Q: What does ML-r2SCAN+rVV10 give for SnZrNa2S4 (Pm)?
A: The me* is 0.69 mₑ.

Task: estimate the ML-DFT (r2SCAN) result for Al2CaMg (Cmcm).
Answer: ΔEf -0.18 eV/atom

Q: What does ML-r2SCAN+rVV10 with HSE06 band edges give for P4/nmm BiOI(001) on P42/mnm GeO2(110)?
A: The VBO (BiOI − GeO2) is 2.28 eV.

Q: What does ML-r2SCAN+rVV10 give for IrCo3TlZr (Cmmm)?
A: The modulus of rigidity is 58 GPa.